Estimated by a model fitted to DFT

formula; symmetry; case; functional; remark; result
cubic diamond (C); -; vanadium interstitial defect next to Sn on a lattice site; ML-HSE06 hybrid DFT; shallow levels aren't counted; transition level above valence band (0/-1) 4.37 eV
diamond cubic Si; Fd-3m; Pd on Si's site next to Se on Si's site; ML-predicted HSE06 hybrid DFT; shallow levels aren't counted; transition level above valence band (+2/+1) 0.26 eV
wurtzite AlN; P63mc, No. 186; Li–Te complex (Li_i–Te_N); ML-HSE06 hybrid DFT; -; binding energy (positive if they attract) (Te_N(+1) + Li_i(+1) → Te_N–Li_i(+2)) -0.24 eV
monoclinic HfO2; P21/c, No. 14; Co–Mn complex (Co_i–Mn_Hf); ML-estimated HSE06 hybrid DFT; shallow levels aren't counted; transition level below conduction band (+1/0) 3.3 eV
zinc-blende GaAs; F-43m, No. 216; Mn–Be complex (Mn_i–Be_Ga); ML-estimated HSE06 hybrid DFT; shallow levels aren't counted; transition level above valence band (0/-1) 1.22 eV
zircon-type ZrSiO4; -; vacancy–B complex (V_Si–B_Zr); ML-predicted HSE06 hybrid DFT; shallow levels aren't counted; transition level above valence band (-2/-4) 3.3 eV
monoclinic ZrO2; P21/c; Ba on Zr's site next to Sr on Zr's site; ML-HSE06 hybrid DFT; shallow levels aren't counted; transition level above valence band (-2/-4) 2.21 eV
alpha-Al2O3; -; Cr–Zr complex (Cr_i–Zr_Al); ML-predicted HSE06 hybrid DFT; -; binding energy (positive if they attract) (Zr_Al(-1) + Cr_i(-1) → Zr_Al–Cr_i(-2)) 1.36 eV
zinc-blende ZnTe; -; vanadium interstitial migration, 3+ charge state; ML-estimated r2SCAN meta-GGA; -; migration barrier 1.18 eV
rutile SnO2; -; N–Br complex (N_O–Br_O); ML-estimated HSE06 hybrid DFT; -; binding energy (positive if they attract) (Br_O(+1) + N_O(0) → Br_O–N_O(+1)) 0.18 eV
4H-SiC; P63mc; Sc on Si's site next to interstitial H; surrogate HSE06 hybrid DFT; shallow levels aren't counted; transition level below conduction band (0/-2) 0.52 eV
cubic Y2O3; -; N–C complex (N_i–C_i); ML-predicted HSE06 hybrid DFT; shallow levels aren't counted; transition level above valence band (+1/-1) 3.34 eV
monoclinic Ga2O3; -; Ge–Ba complex (Ge_Ga–Ba_Ga); ML-estimated HSE06 hybrid DFT; shallow levels aren't counted; transition level above valence band (+2/+1) 0.65 eV
α-quartz SiO2; -; Ag interstitial migration, 2+ charge state; ML-r2SCAN meta-GGA; -; migration barrier 0.2 eV
CdTe; F-43m; Si migration by the vacancy mechanism, zinc-blende, on Cd's site, paired with a vacancy of Cd, charge 0; ML-HSE06 hybrid DFT; -; migration barrier 2.08 eV
rock-salt TiC; -; migration of the Ta_Ti–V_Ti pair; ML-estimated r2SCAN meta-GGA; -; migration barrier 5.49 eV
MgO; Fm-3m, No. 225; Co–N complex (Co_i–N_O); surrogate HSE06 hybrid DFT; shallow levels aren't counted; transition level above valence band (+3/+2) 0.24 eV
rutile GeO2; P42/mnm; Se on O's site next to Y on Ge's site; surrogate HSE06 hybrid DFT; -; binding energy (positive if they attract) (Fermi level at the conduction band's bottom) -0.01 eV
2H-WS2; P63/mmc, No. 194; Sn–Al complex (Sn_W–Al_W); ML-predicted HSE06 hybrid DFT; -; binding energy (positive if they attract) (Al_W(-1) + Sn_W(-1) → Al_W–Sn_W(-2)) -0.09 eV
wurtzite ZnO; P63mc; C on Zn's site next to N on O's site; estimated HSE06 hybrid DFT; shallow levels aren't counted; transition level below conduction band (+5/+4) 2.29 eV
2H-MoS2; P63/mmc, No. 194; Sr–Be complex (Sr_Mo–Be_Mo); estimated HSE06 hybrid DFT; -; binding energy (positive if they attract) (Be_Mo(-1) + Sr_Mo(0) → Be_Mo–Sr_Mo(-1)) 1.85 eV
bixbyite Sc2O3; -; diffusion of Sc-site Na via Sc vacancies, q=-5; ML-r2SCAN meta-GGA; -; migration barrier 2.33 eV
InGaZnO4; P2/m, No. 10; Sc–N complex (Sc_Zn–N_O), an ordered alloy; ML-predicted HSE06 hybrid DFT; -; binding energy (positive if they attract) (N_O(+5) + Sc_Zn(+1) → N_O–Sc_Zn(+6)) -2 eV
β-Si3N4; P63/m; Hf on Si's site next to Re on Si's site; estimated HSE06 hybrid DFT; -; binding energy (positive if they attract) (Hf_Si(-1) + Re_Si(-1) → Hf_Si–Re_Si(-2)) 0.68 eV